Estimated by a model fitted to DFT

ML-estimated HSE06 run on rhombohedral LaAlO3, C-on-La substitution paired with the Zr-on-La substitution at nearest-neighbour distance finished: defect-pair binding energy for C_La(-3) + Zr_La(+1) → C_La–Zr_La(-2) = 1.03 eV
surrogate HSE06 run on α-quartz SiO2, complex of a B atom occupying a Si site and interstitial Cu finished: energy lowering upon pairing, B_Si(-1) + Cu_i(+1) → B_Si–Cu_i(0) = 1.67 eV
estimated HSE06 run on orthorhombic Si2N2O, interstitial Mn adjacent to one F atom in an interstitial position finished: complex binding energy for total charge -1 = 1.04 eV
ML-predicted HSE06 run on alpha-Al2O3 (R-3c), nearest-neighbour pair of a single Cl atom replacing O and O occupying one Al site finished: energy released by the reaction Cl_O(+1) + O_Al(-4) → Cl_O–O_Al(-3) = 4.01 eV
ML-estimated HSE06 run on zinc-blende SiGe, vanadium interstitial defect complexed with Si-site B, an ordered alloy finished: pair binding energy for B_Si¹⁻ + vanadium_i²⁺ → (B_Si–vanadium_i)¹⁺ (> 0 is attractive) = 0.9 eV
estimated HSE06 run on m-HfO2, Nb on Hf's site next to interstitial Ni finished: binding energy (positive if they attract) (between neutral defects) = 0.41 eV
ML-predicted HSE06 run on zinc-blende CdTe (F-43m), Ti_Cd substitutional defect and Ag occupying one Cd site side by side finished: energy lowering upon pairing, Ag_Cd(-1) + Ti_Cd(0) → Ag_Cd–Ti_Cd(-1) = 0.04 eV
ML-estimated HSE06 run on 4H-SiC (P63mc), Zr substituting for C next to the Ga-on-Si substitution finished: complex binding energy for total charge +3 = 1.74 eV